| compound | functional | remark | work of separation [J/m^2] |
|---|---|---|---|
| Rh(111) on Mo2C(101) (ζ-Fe2N structure) | ML-r2SCAN+rVV10 | this method failed a lab check | 4.47 |
| Pt(111) coating on Ti-terminated 312 MAX-type Ti3AlC2(0001) | ML-r2SCAN+rVV10 | this method failed a lab check | 6.12 |
| Cd(0001) coating on CuAl2-type Mo2B(101) | ML-r2SCAN+rVV10 | this method failed a lab check | 2.52 |
| Ir(111) coating on Zr-terminated 211 MAX-type Zr2SnC(0001) | ML-r2SCAN+rVV10 | this method failed a lab check | 5.80 |
| Bi(0001) coating on baryte-type BaSO4(001) | ML-r2SCAN+rVV10 | this method failed a lab check | 0.22 |
| Pt(001) coating on MnP-type IrSi(010) | ML-r2SCAN+rVV10 | this method failed a lab check | 4.45 |
| Pd(111) coating on MnP-type PtSi(210) | ML-r2SCAN+rVV10 | this method failed a lab check | 3.50 |
| Re(0001) coating on rock salt-type KCl(001) | ML-r2SCAN+rVV10 | this method failed a lab check | 0.43 |
| CoAl(110) on YTaO4(−111) (M′-fergusonite structure) | ML-r2SCAN+rVV10 | this method failed a lab check | 1.09 |
| TiAl(101) coating on rock salt-type KBr(110) | ML-r2SCAN+rVV10 | this method failed a lab check | 0.48 |
| Bi(0001) on CdF2(110) (fluorite structure) | ML-r2SCAN+rVV10 | this method failed a lab check | 0.54 |
| Zn(0001) coating on Zr-terminated orthorhombic perovskite-type CaZrO3(010) | ML-r2SCAN+rVV10 | this method failed a lab check | 0.79 |
| RuAl(110) coating on N-terminated ε-Fe2N-type Ta2N(−12−11) | ML-r2SCAN+rVV10 | this method failed a lab check | 3.74 |
| Pd(001) coating on rock salt-type NaCl(110) | ML-r2SCAN+rVV10 | this method failed a lab check | 0.75 |
| Pt(001) coating on Ta-terminated ε-Fe2N-type Ta2N(10−11) | ML-r2SCAN+rVV10 | this method failed a lab check | 5.95 |
| Cu(001) on CaMoO4(112) (scheelite structure) | ML-r2SCAN+rVV10 | this method failed a lab check | 0.79 |
| AgMg(110) coating on scheelite-type SrMoO4(112) | ML-r2SCAN+rVV10 | this method failed a lab check | 0.82 |
| Zn(0001) coating on Fe2P-type Pd2Si(10−11) | ML-r2SCAN+rVV10 | this method failed a lab check | 1.92 |
| Cr(110) coating on molybdenum disilicide-type MoSi2(110) | ML-r2SCAN+rVV10 | this method failed a lab check | 4.38 |
| Pt(001) coating on rock salt-type NaCl(110) | ML-r2SCAN+rVV10 | this method failed a lab check | 0.74 |
| Al(111) coating on Co-terminated FeSi-type CoSi(111) | ML-r2SCAN+rVV10 | this method failed a lab check | 2.78 |
| Li(110) coating on sinoite-type Si2N2O(010) | ML-r2SCAN+rVV10 | this method failed a lab check | 2.44 |
| TiAl(101) coating on rock salt-type TiC(001) | ML-r2SCAN+rVV10 | this method failed a lab check | 3.03 |
| Au(001) coating on rhenium trioxide-type ReO3(110) | ML-r2SCAN+rVV10 | this method failed a lab check | 0.49 |
| Cu3Au(111) coating on Zr-terminated 211 MAX-type Zr2SnC(0001) | ML-r2SCAN+rVV10 | this method failed a lab check | 3.88 |
| RuAl(110) coating on molybdenum disilicide-type MoSi2(101) | ML-r2SCAN+rVV10 | this method failed a lab check | 4.09 |
| Bi(0001) coating on In2O3(0001) (corundum type) | ML-r2SCAN+rVV10 | this method failed a lab check | 0.66 |
| Zn(0001) coating on valentinite-type Sb2O3(100) | ML-r2SCAN+rVV10 | this method failed a lab check | 0.30 |
| CuAu(101) coating on lithiophosphate-type Li3PO4(010) | ML-r2SCAN+rVV10 | this method failed a lab check | 0.57 |
| Ti(0001) coating on rutile-type MgF2(101) | ML-r2SCAN+rVV10 | this method failed a lab check | 1.21 |
| Pb(001) coating on ilmenite-type ZnTiO3(0001) | ML-r2SCAN+rVV10 | this method failed a lab check | 0.61 |
| Ru(0001) coating on FeSi-type CoSi(001) | ML-r2SCAN+rVV10 | this method failed a lab check | 4.39 |